{"formula": "(101̄4) rhombohedral InScSe₃ surface", "sg": "R3m", "xc": "an ML model of the study of adsorption in HSE06+D4 (starting from r²SCAN's structures)", "adsorption energy of S by HSE06+D4 [eV]": -0.1}
{"formula": "Sc5Fe5Si2", "sg": "C2/m", "case": "(001) surface", "xc": "ML-RPBE", "adsorption energy of O by RPBE [eV]": -2.5}
{"formula": "HfNi(CN)4", "sg": "Cmcm", "case": "(001) surface", "xc": "ML-DFT (r2SCAN)", "adsorption energy of NH3 by r2SCAN [eV]": -1.0}
{"formula": "rhombohedral zinc hexafluorostannate (ZnSnF₆)", "sg": "R3̄", "case": "(101̄1) surface plane", "xc": "ML-DFT (r2SCAN)", "adsorption energy of CO by r2SCAN [eV]": -0.6}
{"formula": "(0001) hexagonal AlRu₂Ni₃ surface", "sg": "P6/mmm", "xc": "ML-RPBE", "adsorption energy of CO by RPBE [eV]": -1.7}
{"formula": "TmYPd", "sg": "Imma", "case": "(001) surface", "xc": "ML-RPBE", "adsorption energy of CO by RPBE [eV]": -2.7}
{"formula": "(100) monoclinic ordered Sr₁.₅Ca₃.₅Au₂ surface", "sg": "C2/m", "xc": "an ML model of the study of adsorption in HSE06 (starting from r²SCAN's structures)", "adsorption energy of C by HSE06 [eV]": 3.1}
{"formula": "(010) orthorhombic Mg₅LaP₂ surface", "sg": "Imm2", "xc": "ML-RPBE", "adsorption energy of COOH by RPBE [eV]": -1.6}
{"formula": "Au2HgZn", "sg": "Fm-3m", "case": "(110) surface", "xc": "ML-RPBE", "adsorption energy of CO by RPBE [eV]": 0.0}
{"formula": "NiCr5S8", "sg": "P2/m", "case": "(110) surface", "xc": "an ML model of the study of adsorption in HSE06 (starting from r²SCAN's structures)", "adsorption energy of CO by HSE06 [eV]": -1.0}
{"formula": "Mg6Ti2C", "sg": "R-3m", "case": "(0001) surface", "xc": "ML-BEEF-vdW, on RPBE's structures", "adsorption energy of N by BEEF-vdW [eV]": -0.8}
{"formula": "(101̄0) hexagonal OsSb surface", "sg": "P6₃/mmc", "xc": "ML-DFT (r2SCAN)", "adsorption energy of NH3 by r2SCAN [eV]": -0.8}
{"formula": "(0001) rhombohedral AlPt₂Ni₂Ti₃Ge₄ surface", "sg": "R3m", "xc": "an ML model of the study of adsorption in HSE06 (starting from r²SCAN's structures)", "adsorption energy of CO by HSE06 [eV]": -1.2}
{"formula": "Ni2TiGa", "sg": "Fm-3m", "case": "(110) surface", "xc": "ML-DFT (r2SCAN)", "adsorption energy of NH3 by r2SCAN [eV]": -1.2}
{"formula": "(211) monoclinic MgY₂GeO₆ surface", "sg": "Cm", "xc": "ML-RPBE", "adsorption energy of O by RPBE [eV]": 1.9}
{"formula": "MgPdPt2", "sg": "P4/mmm", "case": "(001) surface", "xc": "ML-RPBE", "adsorption energy of H by RPBE [eV]": -0.4}
{"formula": "Cr11Ru4Ga9", "sg": "Cmmm", "case": "(100) surface", "xc": "an ML model of the study of adsorption in HSE06 (starting from r²SCAN's structures)", "adsorption energy of O by HSE06 [eV]": -0.9}
{"formula": "(110) monoclinic Pd₂SiSb surface", "sg": "C2/c", "xc": "ML-DFT (r2SCAN)", "adsorption energy of H by r2SCAN [eV]": -0.3}
{"formula": "Sr3Mo2O9", "sg": "P21/m", "case": "(001) surface", "xc": "ML-RPBE", "adsorption energy of N by RPBE [eV]": 2.9}
{"formula": "Ce5Ge2Sb2", "sg": "Cmce", "case": "(100) surface", "xc": "an ML model of the study of adsorption in HSE06 (starting from r²SCAN's structures)", "adsorption energy of H by HSE06 [eV]": -0.6}
{"formula": "(103) tetragonal Sr₂GeBiPd₆Pt₄ surface", "sg": "P4mm", "xc": "ML-RPBE", "adsorption energy of S by RPBE [eV]": -1.6}
{"formula": "(001) tetragonal NbGeSb surface", "sg": "P4/nmm", "xc": "ML-DFT (r2SCAN)", "adsorption energy of O by r2SCAN [eV]": 0.6}
{"formula": "(001) monoclinic Au₁₃Ga₂In₄Cd₃Lu₆ surface", "sg": "P2/m", "xc": "ML-DFT (r2SCAN)", "adsorption energy of CO by r2SCAN [eV]": -0.4}
{"formula": "(110) tetragonal Mo₂Y₃N₆ surface", "sg": "I4/mmm", "xc": "ML-DFT (r2SCAN)", "adsorption energy of O by r2SCAN [eV]": -1.8}